Estimates from a network trained on simulations

At the ML-r2SCAN+rVV10 level, a hexagonal GaS(0001)/hexagonal YB$_2$(10$\bar{1}$1) stack (remark: this method failed a lab check) shows a work of separation of 0.74 J m-2. At the ML-r2SCAN+rVV10 level, a cubic TiW(111) [bcc (111)]/body-centered cubic Ta(100) stack (remark: this method failed a lab check) shows a work of separation of 5.47 J m-2. According to ML-r2SCAN+rVV10, a cubic LiCl(100)/rhombohedral Bi$_2$Te$_3$(0001) stack (remark: this method failed a lab check) has a work of separation of 0.20 J m-2. At the ML-r2SCAN+rVV10 level, a hexagonal NiAs(10$\bar{1}$0)/hcp Er(10$\bar{1}$1) stack (remark: this method failed a lab check) shows a work of separation of 3.38 J m-2. At the ML-r2SCAN+rVV10 level, a ζ-Fe2N-type V$_2$C(111)/cubic ScAl$_3$(111) stack (remark: this method failed a lab check) shows a work of separation of 3.33 J m-2. At the ML-r2SCAN+rVV10 level, Pnma GdAlO3(001) on P63/mmc BN(0001) (remark: this method failed a lab check) shows a work of separation of 0.40 J m-2. According to ML-r2SCAN+rVV10, a cubic HfW$_2$(100)/monoclinic As$_2$Te$_3$(001) stack (remark: this method failed a lab check) has a work of separation of 3.78 J m-2. At the ML-r2SCAN+rVV10 level, an orthorhombic Ag$_3$PS$_4$(100)/C49 ZrSi$_2$(021) stack (remark: this method failed a lab check) shows a work of separation of 1.06 J m-2. At the ML-r2SCAN+rVV10 level, a hexagonal MoTe$_2$(0001)/orthorhombic BaSiN$_2$(010) stack (remark: this method failed a lab check) shows a work of separation of 0.47 J m-2. At the ML-r2SCAN+rVV10 level, a MAX-phase Ti$_2$GaN(0001)/half-Heusler YNiSb(110) stack, fit 2 (remark: this method failed a lab check) shows a work of separation of 3.20 J m-2. According to ML-r2SCAN+rVV10, Cc Ga2Se3(010) on R-3m KHoS2(0001) (remark: this method failed a lab check) has a work of separation of 0.33 J m-2. According to ML-r2SCAN+rVV10, a tetragonal PdS(001)/cubic InAs(100) stack (remark: this method failed a lab check) has a work of separation of 1.48 J m-2.